Compound, Space group, Theory, Result
Lu4GaSnAsO12, P-31c, ML-DFT (r2SCAN), electron mass (in the ab plane) 0.41 m_e
BaNa4Sr3C6O18, P2, ML-hybrid DFT (HSE06), refractive index 1.576